Predictions of a model fitted to DFT for materials that may not exist (not calculations):

## Zn2AsIO7 (Pc)
ML-DD-RSH-CAM with spin-orbit coupling results
predicted VBM–CBM gap: 5.94 eV

## Sn2CaPaSe4 (P2/m)
ML-HSE06 results
predicted VBM–CBM gap: 0.15 eV

## Ga3Rb2S5 (No. 12)
ML-HSE06 results
predicted VBM–CBM gap: 3.44 eV

## Cu2TiO4 (Pbam)
ML-HSE06 results
predicted VBM–CBM gap: 2.65 eV

## RuPbS3 (No. 55)
ML-HSE06 results
predicted VBM–CBM gap: 0.18 eV

## NiPrSbO6 (No. 149)
ML-HSE06 results
remark: 4f levels left out
predicted VBM–CBM gap: 3.15 eV

## C22H30PbCl2P10Zn6S2 (P-1)
ML-HSE06 results
predicted VBM–CBM gap: 3.70 eV

## MgZnAs4 (Pc)
ML-HSE06 results
predicted VBM–CBM gap: 1.60 eV

## VCo2Cd4Li5O12 (No. 2)
ML-HSE06 results
predicted VBM–CBM gap: 2.70 eV

## C11H12ClN (No. 4)
ML-HSE06 results
predicted VBM–CBM gap: 4.39 eV

## MgGe4Te5 (No. 79)
ML-HSE06 results
predicted VBM–CBM gap: 0.87 eV

## TiAg2BaO4 (No. 23)
ML-evGW0 results
predicted VBM–CBM gap: 2.76 eV

## CuLa3O2Te3 (No. 62)
ML-HSE06 results
predicted VBM–CBM gap: 1.29 eV

## ZnMgTe2 (No. 164)
ML-HSE06 results
predicted VBM–CBM gap: 0.79 eV

## SrB2O3(OH)2 (P21/c)
ML-HSE06 results
predicted VBM–CBM gap: 7.35 eV

## AgLi3BrCl3 (No. 31)
ML-HSE06 results
predicted VBM–CBM gap: 4.84 eV

## Ca3Y2N4 (Pnna)
ML-HSE06 results
predicted VBM–CBM gap: 2.14 eV

## RbFrF2 (No. 62)
ML-HSE06 results
predicted VBM–CBM gap: 6.74 eV

## Ge8H32N4O16P4 (No. 2)
ML-HSE06 results
predicted VBM–CBM gap: 5.20 eV

## BiSm3Rb12I18Br6 (No. 2)
ML-HSE06 results
remark: 4f levels left out
predicted VBM–CBM gap: 4.02 eV

## Ge6Te4I3Cl (No. 3)
ML-HSE06 results
predicted VBM–CBM gap: 1.37 eV

## Cu9Sc2Ca6RbTe14 (No. 2)
ML-HSE06 results
predicted VBM–CBM gap: 1.41 eV

## Y7As3N6 (No. 63)
ML-HSE06 results
predicted VBM–CBM gap: 0.00 eV

## TaLiNa2Te4 (No. 15)
ML-DD-RSH-CAM with spin-orbit coupling results
predicted VBM–CBM gap: 1.99 eV